Output of a DFT surrogate for materials that may not exist:

ML-r²SCAN+rVV10 run on melt-quenched amorphous Te46Ti32S22 (remark: a learned potential made the glass) finished: formation energy = -0.69 eV/atom
ML-r²SCAN+D4 run on SrYSc4S7 (R-3m, no. 166) finished: bulk modulus = 81 GPa